# Neural-network predictions for known or invented materials (not first-principles results)

Calculations on C-doped W at 650 K with ML-r²SCAN yield a free energy of segregation to grain boundaries of -2.83 eV.
With ML-r²SCAN, we obtain for Ti-doped Ru at 600 K a free energy of segregation to grain boundaries of -0.28 eV.
Calculations on H-doped W at 450 K with ML-r²SCAN yield a free energy of segregation to grain boundaries of -1.46 eV.
With ML-r²SCAN, we obtain for La-doped Ta at 650 K a free energy of segregation to grain boundaries of -1.34 eV.
Calculations on H in Co at 700 K with ML-r²SCAN yield a free energy of segregation to grain boundaries of -0.21 eV.
Calculations on O in Cu at 500 K with ML-r²SCAN yield a free energy of segregation to grain boundaries of -0.87 eV.
Calculations on Sr-doped Pd at 550 K with ML-r²SCAN yield a free energy of segregation to grain boundaries of -1.09 eV.
With ML-r²SCAN, we obtain for Ba dissolved in Co (hcp) at 550 K a free energy of segregation to grain boundaries of -2.07 eV.